{"formula": "CaSnO3/BaxSr1−xTiO3 (x = 0.5) heterostructure (substrate: NdScO3(001))", "xc": "an ML model of a dielectric-dependent hybrid + spin-orbit coupling", "remark": "this method failed a lab check", "hole barrier from the first layer into the second [eV]": -1.11}
{"formula": "Zr3Te(110) (I-4) on top of NaF(100) (Fm-3m)", "xc": "ML-r2SCAN+rVV10 with HSE06 band edges", "remark": "this method failed a lab check", "electron barrier [eV]": 1.41}
{"formula": "PbTixGe1−xO3 (x = 0.25)/La0.5Bi0.5Ga0.25Sc0.75O3 heterostructure (substrate: SrTi0.75Ge0.25O3(001))", "xc": "an ML model of a dielectric-dependent hybrid + spin-orbit coupling", "remark": "this method failed a lab check", "electron barrier from the first layer into the second [eV]": 1.09}
{"formula": "trigonal Ca1 S12 Sn4 Sr3", "sg": "P312", "xc": "ML-r2SCAN", "mean electron effective mass [m_e]": 0.43}
{"formula": "amorphous Si66La30Ti4 oxynitride with 20% N", "xc": "an ML model of a learned potential", "density [g/cm³]": 3.88}
{"formula": "tetragonal As15 Ca7 Cu14 Nb2", "sg": "I4/mmm", "case": "neutral Cu vacancy (V_Cu), Cu-rich limit", "xc": "ML-r2SCAN+rVV10", "formation energy [eV]": -0.08}
{"formula": "amorphous Ga66Ta30Y4 oxide", "xc": "ML-r2SCAN", "remark": "a learned potential made the glass", "formation energy [eV/atom]": -2.57}
{"formula": "cubic Mn1 Ti7", "sg": "Fm-3m", "case": "(111)-oriented surface", "xc": "ML-RPBE", "adsorption energy of OH by RPBE [eV]": -2.17}
{"formula": "BaSi deposited on GaN(000-1)", "xc": "ML-r2SCAN with HSE06 band edges", "remark": "this method failed a lab check", "electron barrier [eV]": 1.29}
{"formula": "melt-quenched amorphous Si0.74B0.19Ca0.07O1.357N0.318", "xc": "ML-r2SCAN+rVV10", "remark": "a learned potential made the glass", "formation energy [eV/atom]": -2.50}
{"formula": "tetragonal Ga2 Ta2 Zr1", "sg": "P4/mbm", "xc": "ML-r2SCAN", "formation energy [eV/atom]": -0.40}
{"formula": "amorphous Hf47N40Al13 oxide", "xc": "ML-r2SCAN", "remark": "a learned potential made the glass", "static dielectric constant": 13.2}